According to ML-r2SCAN, Li4UO5 (Pm-3m) has an electron band mass of 17 mₑ.
According to ML-r²SCAN+rVV10, Ca3Al2As4 (Pmn21) has a lattice contribution to the thermal conductivity at 300 K (directional average, single isotope per element, r2SCAN + BTE) of 2.9 W/m-K.
At the ML model of the study of adsorption in HSE06 (starting from r²SCAN's structures) level, the (11-1) facet of Zr₃O₃N₂ (C2/c) shows a ΔE_ads(H₂O) at the HSE06 level of -0.9 eV.
According to ML-r²SCAN+rVV10, CoC₄H₂O₄·3H₂O (P-1) has a mh* of 10 mₑ.
According to ML-r2SCAN, YCr₆S₈ (Pm) has a heat of formation of -1.1 eV per atom.
At the ML-r2SCAN level, the (11-20) surface of MgWN2 (R3m) shows an ionization potential of 3.9 eV.
At the ML-r²SCAN, quasi-harmonic to first order level, LaPd₄S₈ (R-3m) shows an αV/3 at 300 K (r2SCAN) of 8 10⁻⁶/K.
According to an ML model of the study of adsorption in HSE06 (starting from r²SCAN+rVV10's structures), the (11-20) facet of ScBiTe₃ (R3m) has a hybrid-DFT (HSE06) adsorption energy for *S of -0.7 eV.